Surrogate-model predictions for known or invented materials (not simulated directly).

Calculations on Ba3La2B2C3O15 (0001) [R3m, rhombohedral] with ML-DFT-r2SCAN yield a VBM depth below vacuum of 4.54 eV.
Calculations on Hf2MgSi2SnO10 (100) [P4/mnc, tetragonal] with ML-DFT-r2SCAN yield a VBM depth below vacuum of 6.06 eV.
Calculations on the (010) surface of Zn2Ge2SbP3 [P2221] with ML-DFT-r2SCAN yield a VBM depth below vacuum of 5.13 eV.
With ML-DFT-r2SCAN, we obtain for AlTaWO7 (001) [C2/m, monoclinic] a VBM depth below vacuum of 7.96 eV.
Calculations on the (0001) surface of CaSiTeO6 [P-31c] with ML-DFT-r2SCAN yield a VBM depth below vacuum of 4.84 eV.
Calculations on Cs2TlFeF6 (331) [Fm-3m, cubic] with ML-r²SCAN+U yield a VBM depth below vacuum of 5.79 eV.
With ML-DFT-r2SCAN, we obtain for the (010) surface of Li2MgSiTe3S [Pc] a VBM depth below vacuum of 5.72 eV.
Calculations on the (001) surface of Na4UCr4O16 [I41/a] with ML-DFT-r2SCAN yield a VBM depth below vacuum of 5.82 eV.
With ML-DFT-r2SCAN, we obtain for K4CuIn5Se10 (100) [Cc, monoclinic] a VBM depth below vacuum of 4.60 eV.
Calculations on FrGa(SeO4)2 (001) [C2/m, monoclinic] with ML-DFT-r2SCAN yield a VBM depth below vacuum of 5.69 eV.
With ML-r²SCAN+rVV10, we obtain for C6H6N4S2 (110) [P21/c, monoclinic] a VBM depth below vacuum of 5.78 eV.
With ML-DFT-r2SCAN, we obtain for Sn3MgSe2S3 (12-30) [P63/m, hexagonal] a VBM depth below vacuum of 5.38 eV.
With ML-r²SCAN+rVV10, we obtain for the (112) surface of BaZnS2 [I4/mcm] a VBM depth below vacuum of 5.09 eV.
With ML-r²SCAN+U, we obtain for CoHfF6 (12-32) [R-3m, rhombohedral] a VBM depth below vacuum of 7.43 eV.
With ML-r²SCAN+U, we obtain for the (10-1) face of Ni2O(SO4) [C2/m, monoclinic] a VBM depth below vacuum of 6.96 eV.
With ML-r²SCAN+U, we obtain for CaZnO2 (10-14) [R-3m, rhombohedral] a VBM depth below vacuum of 4.68 eV.
With ML-r²SCAN+rVV10, we obtain for Zr24SiRu3I36Br12 (10-2) [P21/c, monoclinic] a VBM depth below vacuum of 4.31 eV.
With ML-r²SCAN+rVV10, we obtain for CdMg2As2 (101) [P42/nmc, tetragonal] a VBM depth below vacuum of 4.39 eV.
Calculations on ScGa2AlO6 (100) [C2/m, monoclinic] with ML-DFT-PBEsol yield a VBM depth below vacuum of 6.82 eV.
Calculations on Mg2MoTa2O9 (100) [C2/c, monoclinic] with ML-DFT-r2SCAN yield a VBM depth below vacuum of 4.06 eV.
With ML-r²SCAN+rVV10, we obtain for Bi2ZrO5 (20-1) [C2, monoclinic] a VBM depth below vacuum of 5.69 eV.
Calculations on Si2GeTe2Se2 (10-1) [P21/m, monoclinic] with ML-r²SCAN+rVV10 yield a VBM depth below vacuum of 4.87 eV.
With ML-DFT-r2SCAN, we obtain for the (101) surface of Cs5KHf2O7 [P-1] a VBM depth below vacuum of 3.14 eV.
With ML-DFT-r2SCAN, we obtain for LiLa2CuO2Se2 (102) [P-4m2, tetragonal] a VBM depth below vacuum of 3.70 eV.
With ML-DFT-r2SCAN, we obtain for Cs2Sr2SbAsO6 (0001) [P-3, trigonal] a VBM depth below vacuum of 3.46 eV.
Calculations on Li4Sr3Si2N6 (112) [C2/m, monoclinic] with ML-DFT-r2SCAN yield a VBM depth below vacuum of 2.48 eV.
Calculations on (PH4)2NaInF6 (210) [Fm-3m, cubic] with ML-DFT-r2SCAN yield a VBM depth below vacuum of 7.49 eV.
Calculations on SrMg2N2 (10-11) [P-3m1, trigonal] with ML-DFT-r2SCAN yield a VBM depth below vacuum of 2.92 eV.
Calculations on the (0001) surface of LaS2 [P63/mmc] with ML-r²SCAN+rVV10 yield a VBM depth below vacuum of 6.56 eV.
Calculations on W2Si3O12 (100) [P213, cubic] with ML-DFT-r2SCAN yield a VBM depth below vacuum of 8.10 eV.
Calculations on the (130) face of bismuth disulfide (BiS2) [Cmc21, orthorhombic] with ML-DFT-r2SCAN yield a VBM depth below vacuum of 5.33 eV.
With ML-DFT-r2SCAN, we obtain for Li8SiTe3S3 (100) [Pna21, orthorhombic] a VBM depth below vacuum of 5.08 eV.